Surrogate-model predictions

Crystal, Functional, Remark, Work of separation [J/m²]
trigonal TiTe2(0001)/rhombohedral NaInS2(10-11) interface, surrogate r²SCAN+rVV10, this method failed a lab check: work of separation, 0.23